Estimated by a model fitted to DFT

## TbTe(100) on a Cs$_{2}$O(0001) substrate
ML-estimated r2SCAN+rVV10 results
remark: this method failed a lab check: work of separation
work of separation W$_{sep}$: 0.32 J/m2

## CuAu(001) on a NdOBr(001) substrate
ML-estimated r2SCAN+rVV10 results
remark: this method failed a lab check: work of separation
work of separation W$_{sep}$: 0.57 J/m2

## LiPd(10-10) on a NbSe$_{2}$(0001) substrate
ML-estimated r2SCAN+rVV10 results
work of separation W$_{sep}$: 1.81 J/m2

## Pnma BaCeO3(010) on Pa-3 PtAs2(100)
ML-estimated r2SCAN+rVV10 results
work of separation W$_{sep}$: 1.14 J/m2

## LaZn$_{5}$(10-10) on a Cr$_{2}$AlC(10-10) substrate
ML-estimated r2SCAN+rVV10 results
work of separation W$_{sep}$: 2.1 J/m2

## Pb(111) deposited on MoO$_{2}$(−101)
ML-estimated r2SCAN+rVV10 results
remark: this method has passed no lab check, and failed one on pairs that react
work of separation W$_{sep}$: 0.57 J/m2

## CuAu(001) on a HfN(100) substrate
ML-estimated r2SCAN+rVV10 results
work of separation W$_{sep}$: 2.48 J/m2

## Hf$_{3}$AlN(001) on a Ta$_{5}$B$_{6}$(010) substrate
ML-estimated r2SCAN+rVV10 results
work of separation W$_{sep}$: 4.46 J/m2

## RuAl(111) on a LaCu$_{2}$(0001) substrate
ML-estimated r2SCAN+rVV10 results
work of separation W$_{sep}$: 4.77 J/m2

## Cmc21 Cs2S3(010) on P-4m2 Ga2AsP(001) [zincblende (100)]
ML-estimated r2SCAN+rVV10 results
work of separation W$_{sep}$: 0.62 J/m2

## YZn(100) on an YIr$_{2}$(111) substrate
ML-estimated r2SCAN+rVV10 results
work of separation W$_{sep}$: 3.57 J/m2

## TaSi$_{2}$(10-10) on a CaBr$_{2}$(110) substrate
ML-estimated r2SCAN+rVV10 results
remark: this method failed a lab check: work of separation
work of separation W$_{sep}$: 0.61 J/m2

## HfB$_{2}$(10-11) on a Ni$_{3}$N(10-11) substrate
ML-estimated r2SCAN+rVV10 results
work of separation W$_{sep}$: 5.06 J/m2

## Pnma SrNbO3(101) on P-3m1 Ag2F(10-10)
ML-estimated r2SCAN+rVV10 results
work of separation W$_{sep}$: 2.2 J/m2

## LaCd(100) on a Nb(111) substrate
ML-estimated r2SCAN+rVV10 results
work of separation W$_{sep}$: 2.74 J/m2

## Nb$_{3}$Se$_{4}$(10-10) on a ThNi$_{2}$(0001) substrate
ML-estimated r2SCAN+rVV10 results
work of separation W$_{sep}$: 2.19 J/m2

## B$_{13}$C$_{2}$(01-12) on a Pt$_{2}$B(0001) substrate
ML-estimated r2SCAN+rVV10 results
work of separation W$_{sep}$: 4.24 J/m2

## Al(110) on a hexagonal Co(10-11) substrate
ML-estimated r2SCAN+rVV10 results
work of separation W$_{sep}$: 3.64 J/m2

## Pd(111) on an Y$_{4}$C$_{5}$(110) substrate
ML-estimated r2SCAN+rVV10 results
work of separation W$_{sep}$: 3.32 J/m2

## cubic TaN(100) on a Ta$_{4}$N$_{5}$(100) substrate
ML-estimated r2SCAN+rVV10 results
work of separation W$_{sep}$: 2.58 J/m2

## Ni(001) deposited on NiSi(210)
ML-estimated r2SCAN+rVV10 results
remark: this method has passed no lab check, and failed one on pairs that react
work of separation W$_{sep}$: 4.16 J/m2

## TaGe$_{2}$(10-11) on a KO(111) substrate
ML-estimated r2SCAN+rVV10 results
remark: this method failed a lab check: work of separation
work of separation W$_{sep}$: 0.55 J/m2

## Au(001) deposited on MoO$_{2}$(−101)
ML-estimated r2SCAN+rVV10 results
remark: this method has passed no lab check, and failed one on pairs that react
work of separation W$_{sep}$: 0.63 J/m2

## Y$_{2}$C(10-14) on a FeRh(100) substrate
ML-estimated r2SCAN+rVV10 results
work of separation W$_{sep}$: 2.84 J/m2

## Fe(110) deposited on Ta$_{2}$O$_{5}$(111)
ML-estimated r2SCAN+rVV10 results
remark: this method failed a lab check: a work of adhesion's change between two substrates
work of separation W$_{sep}$: 1.55 J/m2

## Ti$_{2}$AlC(0001) on a Bi$_{2}$Se$_{3}$(0001) substrate
ML-estimated r2SCAN+rVV10 results
remark: this method failed a lab check: work of separation
work of separation W$_{sep}$: 3.14 J/m2

## TaSi$_{2}$(10-11) on a tetragonal MoO$_{2}$(001) substrate
ML-estimated r2SCAN+rVV10 results
work of separation W$_{sep}$: 2.27 J/m2

## Fm-3m Ni(111) on P63mc ZnO(0001)A
ML-estimated r2SCAN+rVV10 results
remark: this method failed a lab check: work of separation
work of separation W$_{sep}$: 2.41 J/m2

## Fe$_{3}$Al(100) on an InGaSb$_{2}$(001) [zincblende (100)] substrate
ML-estimated r2SCAN+rVV10 results
remark: this method failed a lab check: work of separation
work of separation W$_{sep}$: 2.54 J/m2

## R-3m CdCN2(01-12) on Ama2 Sr2SnS4(100)
ML-estimated r2SCAN+rVV10 results
work of separation W$_{sep}$: 0.58 J/m2

## PdCu$_{3}$(100) on an Au(111) substrate
ML-estimated r2SCAN+rVV10 results
work of separation W$_{sep}$: 3.17 J/m2

## Ti$_{3}$Al(0001) on a B$_{13}$C$_{2}$(0001) substrate
ML-estimated r2SCAN+rVV10 results
work of separation W$_{sep}$: 5.24 J/m2